These calculated values have been blurred a little, so none is exact

approximate HSE06 predicts that In on the Ga sublattice with interstitial H as its nearest neighbour in zinc-blende GaAs has a pair binding energy for a Fermi level at the conduction band's bottom of -0.05 eV.
approximate HSE06 predicts that Ga on Al's site next to Mg on Al's site in α-Al2O3 (remark: some electrons of Ga_Al–Mg_Al(-3) may be the host's own; some electrons of Ga_Al(-2) may be the host's own) has an association energy for Ga_Al(-2) + Mg_Al(-1) → Ga_Al–Mg_Al(-3) of -1.04 eV.
approximate HSE06 gives the Mg_Hf-Mg_Hf pair in monoclinic HfO2 (remark: the host may rearrange around Mg_Hf–Mg_Hf(-1)) a binding energy of the complex formed via Mg_Hf(-1) + Mg_Hf(0) → Mg_Hf–Mg_Hf(-1) of 1.11 eV.
approximate HSE06 predicts that Al on Ga's site next to interstitial Be in wurtzite GaN has a binding energy for E_F pinned at the conduction band's bottom of 0.07 eV.
approximate HSE06 gives a nearest-neighbor pair of a Fe atom occupying a Ga site and Cl in place of one O atom in β-Ga2O3 a neutral complex dissociation energy of 1.22 eV.
approximate HSE06 predicts that the P_Si-V_Si complex in 3C-SiC (remark: P_Si–v_Si can rearrange into a lower defect; v_Si can rearrange into a lower defect) has a binding energy when E_F lies at the conduction band's bottom of 1.12 eV.
approximate HSE06 gives a complex of the Al_Hf substitutional defect and the Ta-on-Hf substitution at nearest-neighbour separation in Hf0.5Zr0.5O2 in hafnia's polar orthorhombic form, with Hf and Zr in alternate (001) planes (remark: the host may rearrange around Al_Hf–Ta_Hf(+2); the host may rearrange around Al_Hf(+1)) a binding energy (positive if they attract) (Al_Hf(+1) + Ta_Hf(+1) → Al_Hf–Ta_Hf(+2)) of -0.07 eV.
approximate HSE06 gives germanium substituting for silicon next to a V_Si vacancy in α-quartz SiO2 (remark: Ge_Si–v_Si(-1) may not be converged; Ge_Si–v_Si can rearrange into a lower defect) a binding energy (positive if they attract) (Ge_Si(0) + v_Si(-1) → Ge_Si–v_Si(-1)) of 1.21 eV.